Output of a DFT surrogate (not simulated directly):

Fe4Ir (#87), (101) slab
functional: ML-r2SCAN
vacuum work function: 4.12 eV

ErV3O9 (#11)
functional: ML-HSE06
ε_inf: 3.95

ML HfSe2 contacted by NiSi2(111)
functional: ML-r2SCAN+rVV10 with HSE06 band edges
remark: this method failed a lab check
n-type SBH: 0.28 eV

I4/mcm Hf2Ge(101) on P63mc ZnO(10-10)
functional: ML-r2SCAN+rVV10
remark: this method failed a lab check
work per unit area to separate the interface into two free surfaces: 2.62 J/m²

film of Pt2Te3(0001) (R-3m) on HfMo2(111) (Fd-3m)
functional: ML-r2SCAN+rVV10
remark: this method failed a lab check
work per unit area to separate the interface into two free surfaces: 2.51 J/m²

Fe3Cu/ZrO2 stack
functional: ML-r2SCAN
remark: a learned potential made the glass
work of separation W_sep without relaxation: 1.71 J/m²

melt-quenched amorphous 78.5HfO2-10.5Y2O3-11ZrO2 (mol%)
functional: ML-r2SCAN with HSE06's shift
remark: a learned potential made the glass; this method failed a lab check
predicted Tauc-plot optical bandgap: 5.40 eV

Bi0.5La0.5InO3/CaHfO3 grown on LaLuO3(001)
functional: an ML model of a dielectric-dependent hybrid + spin-orbit coupling
remark: this method failed a lab check
hole barrier from La0.5Bi0.5InO3 into CaHfO3: 0.91 eV

Na3BiO4 (P2/c)
functional: ML-r2SCAN
B0: 69 GPa

CuAg2Pd6Pt4Au (#65), (110) slab
functional: ML-r2SCAN
surface energy per unit area: 1.61 J/m²

V2InC (R-3m)
functional: ML-r2SCAN
intrinsic resistivity at 300 K: 32.5 μΩ-cm

melt-quenched amorphous 40.8Ga2O3-52.1ZrO2-7GeO2 (mol%)
functional: ML-r2SCAN with HSE06's shift
remark: a learned potential made the glass; this method failed a lab check
predicted Tauc-plot optical bandgap: 4.70 eV